monoclinic Ca3HgMg2Te6 (space group P2), at 300 K | ML-r2SCAN+rVV10 | isotopically pure lattice thermal conductivity 0.77 W/(m K)
ZnBe3Te4 (space group Pmn21), temperature: 300 | ML-r2SCAN+rVV10 | lattice contribution to the thermal conductivity at 300 K (directional average, single isotope per element, r2SCAN + BTE) 23.2 W/(m K)
triclinic Bi2Ca14NdP12Si3 (space group P-1), temperature: 300 | ML-r2SCAN+rVV10 | lattice contribution to the thermal conductivity at 300 K (directional average, single isotope per element, r2SCAN + BTE) 2.07 W/(m K)
monoclinic O5Sr2W (space group C2/c), at 300 K | ML-r2SCAN | isotopically pure lattice thermal conductivity 2.21 W/(m K)
triclinic C12H8O3S (space group P-1), at 300 K | ML-r2SCAN | isotopically pure lattice thermal conductivity 1.68 W/(m K)
cubic HgO4Rh2 (space group Fd-3m) | ML-r2SCAN | lattice contribution to the thermal conductivity at 300 K (directional average, single isotope per element, r2SCAN + BTE) 8.2 W/(m K)
trigonal As4CaMg5 (space group P-3m1) | ML-r2SCAN | lattice contribution to the thermal conductivity at 300 K (directional average, single isotope per element, r2SCAN + BTE) 2.21 W/(m K)
BaSnSb2S3O3 (space group C2/c) | ML-r2SCAN+rVV10 | lattice contribution to the thermal conductivity at 300 K (directional average, single isotope per element, r2SCAN + BTE) 1.48 W/(m K)
orthorhombic Fe3O47Sr15Ta3Tc4Ti6 (space group Immm), at 300 K | ML-r2SCAN+U | isotopically pure lattice thermal conductivity 3.9 W/(m K)
cubic AlFeIrTi (space group F-43m), at 300 K | ML-r2SCAN | isotopically pure lattice thermal conductivity 33 W/(m K)
Cs4NiPdAgP3 (space group Amm2), temperature: 300 | ML-r2SCAN | lattice contribution to the thermal conductivity at 300 K (directional average, single isotope per element, r2SCAN + BTE) 0.63 W/(m K)
orthorhombic Si4H7C4N3O4 (space group Pnma), at 300 K | ML-r2SCAN+rVV10 | isotopically pure lattice thermal conductivity 2.90 W/(m K)
rhombohedral ordered Mg0.75Zn0.25Cl2 (space group R-3m), at 300 K | ML-r2SCAN | isotopically pure lattice thermal conductivity 3.3 W/(m K)
orthorhombic CCa4N4 (space group Pnma), at 300 K | ML-r2SCAN | isotopically pure lattice thermal conductivity 2.17 W/(m K)
orthorhombic BeCdSe2 (space group Pmc21), temperature: 300 | ML-r2SCAN | lattice contribution to the thermal conductivity at 300 K (directional average, single isotope per element, r2SCAN + BTE) 8.3 W/(m K)
TaNbGeO7 (space group Cmc21), at 300 K | ML-r2SCAN | isotopically pure lattice thermal conductivity 6.5 W/(m K)
Dy2TeSe2 (space group Immm) | ML-r2SCAN | lattice contribution to the thermal conductivity at 300 K (directional average, single isotope per element, r2SCAN + BTE) 3.9 W/(m K)
rhombohedral C2CaO6V (space group R-3), at 300 K | ML-r2SCAN+U | isotopically pure lattice thermal conductivity 7.7 W/(m K)
monoclinic ClKMg2Mo2O12 (space group Cm), at 300 K | ML-r2SCAN | isotopically pure lattice thermal conductivity 0.95 W/(m K)
monoclinic CuF8Ta (space group C2/m), at 300 K | ML-r2SCAN | isotopically pure lattice thermal conductivity 1.79 W/(m K)
tetragonal N2NaTa (space group I-42d), temperature: 300 | ML-r2SCAN | lattice contribution to the thermal conductivity at 300 K (directional average, single isotope per element, r2SCAN + BTE) 9.9 W/(m K)
orthorhombic Ba2Bi2O7 (space group Imma), at 300 K | ML-r2SCAN | isotopically pure lattice thermal conductivity 2.58 W/(m K)
triclinic AlBr6FeO18 (space group P-1), at 300 K | ML-r2SCAN | isotopically pure lattice thermal conductivity 1.49 W/(m K)
monoclinic AgHf2O6Y (space group C2/c), at 300 K | ML-r2SCAN | isotopically pure lattice thermal conductivity 2.38 W/(m K)
tetragonal CoGeS4 (space group P-4), at 300 K | ML-r2SCAN | isotopically pure lattice thermal conductivity 9.8 W/(m K)
rhombohedral ordered Ca2Ge0.5Si0.5 (space group R-3m) | ML-r2SCAN | lattice contribution to the thermal conductivity at 300 K (directional average, single isotope per element, r2SCAN + BTE) 5.2 W/(m K)
trigonal MgO6PdTe (space group P312) | ML-r2SCAN | lattice contribution to the thermal conductivity at 300 K (directional average, single isotope per element, r2SCAN + BTE) 16.8 W/(m K)
monoclinic Ba2S13Sr2Y6 (space group C2/c) | ML-r2SCAN+rVV10 | lattice contribution to the thermal conductivity at 300 K (directional average, single isotope per element, r2SCAN + BTE) 2.78 W/(m K)
tetragonal CaF6FeMn (space group P42nm), at 300 K | ML-r2SCAN+U | isotopically pure lattice thermal conductivity 3.4 W/(m K)
orthorhombic NaNbSe3 (space group P212121), temperature: 300 | ML-r2SCAN+rVV10 | lattice contribution to the thermal conductivity at 300 K (directional average, single isotope per element, r2SCAN + BTE) 0.96 W/(m K)
VGeAsO7 (space group P42/mmc), at 300 K | ML-r2SCAN+rVV10 | isotopically pure lattice thermal conductivity 13.8 W/(m K)
trigonal Ga3Ir2O14SbSr3 (space group P321), at 300 K | ML-r2SCAN | isotopically pure lattice thermal conductivity 1.62 W/(m K)